Within ML-r²SCAN+rVV10 with HSE06 band edges, Ia-3 Sc2O3(110) on I-42d CuInSe2(110) is found to have a conduction band step from CuInSe$_2$ to Sc$_2$O$_3$ of 2.42 eV.